A fitted model's guesses for known or invented materials (not simulated directly)

When the H_i defect in TiO2 [Pbcn] is calculated with ML-r2SCAN with HSE06 band edges (remark: further charges may be stable), the transition level above valence band (+1/0) is 3.79 eV.
We ran ML-hybrid DFT (HSE06) on the F_O defect in LiCa2PuO6 [P42] (remark: further charges may be stable) and found that its transition level above valence band (+1/0) is 1.88 eV.
When the Se_Cd defect in Cd4Se3S [Pmn21] is calculated with ML-r2SCAN+rVV10 with HSE06 band edges (remark: further charges may be stable), the transition level above valence band (+1/0) is 0.51 eV.
We ran ML-r2SCAN+rVV10 with HSE06 band edges on Br on Te's site in Au3NbTe4 [P-43m] (remark: further charges may be stable) and found that its transition level above valence band (+1/0) is 0.86 eV.
When Zr on Sc's site in K2ScB4IO12 [I4mm] is calculated with ML-DD-RSH-CAM (remark: further charges may be stable), the transition level above valence band (+1/0) is 5.36 eV.
When the Mg_Al defect in GaAl3N4 [P-43m] is calculated with ML-DD-RSH-CAM (remark: further charges may be stable), the transition level above valence band (+1/0) is 0.58 eV.
We ran ML-DD-RSH-CAM on the V_H defect in C8H12Br2Se4 [P21/c] (remark: further charges may be stable) and found that its transition level above valence band (+1/0) is 1.23 eV.
When the V_N defect in MnScN2 [P-3m1] is calculated with ML-DD-RSH-CAM (remark: further charges may be stable), the transition level above valence band (+1/0) is 1.20 eV.
We ran ML-r2SCAN with HSE06 band edges on interstitial F in CaSnF6 [Fm-3m] (remark: further charges may be stable) and found that its transition level above valence band (+1/0) is 0.92 eV.
We ran ML-r2SCAN with HSE06 band edges on vanadium incorporated on the magnesium sublattice in MgB2C2 [Cmce] (remark: further charges may be stable) and found that its transition level above valence band (+1/0) is 0.36 eV.
We ran ML-DD-RSH-CAM on the Mg_i defect in SnMg3Te4 [Cm] (remark: further charges may be stable) and found that its transition level above valence band (+1/0) is 1.48 eV.
When the Si_Ga defect in Ga4Sb3As [I-42m] is calculated with ML-r2SCAN+rVV10 with HSE06 band edges (remark: further charges may be stable), the transition level above valence band (+1/0) is 0.87 eV.